Surrogate-model predictions

{"compound": "SiC", "space_group": "P63mc", "system": "Ca migration by the interstitial mechanism, 4H, charge +2", "method": "ML-estimated HSE06", "long-range migration barrier [eV]": 2.42}
{"compound": "ZrO2", "space_group": "P42/nmc", "system": "Se migration by the interstitial mechanism, tetragonal, charge -2", "method": "ML-estimated r2SCAN", "kinetic barrier to long-range diffusion [eV]": 1.19}
{"compound": "ZnTe", "system": "mobile interstitial Hf in the +2 charge state, zinc-blende", "method": "estimated HSE06", "migration barrier [eV]": 1.53}
{"compound": "Al2O3", "system": "+1 state of F_i, θ-phase", "method": "ML-estimated r2SCAN", "migration barrier [eV]": 1.31}
{"compound": "ZrSiO4", "system": "Sb on interstitial sites in the +3 charge state, zircon-type", "method": "estimated HSE06", "activation energy for migration [eV]": 1.55}
{"compound": "Ge", "system": "interstitial Si atoms [+2], diamond-cubic", "method": "ML-r2SCAN", "energy barrier for diffusion (excluding formation) [eV]": 1.03}
{"compound": "Si", "space_group": "Fd-3m", "system": "Mg_Si–V_Si pair with charge +2, diamond-cubic", "method": "ML-predicted HSE06", "migration enthalpy [eV]": 1.74}
{"compound": "LaAlO3", "space_group": "R-3c", "system": "Co on interstitial sites in charge state +1, rhombohedral", "method": "ML-HSE06", "kinetic barrier to long-range diffusion [eV]": 1.9}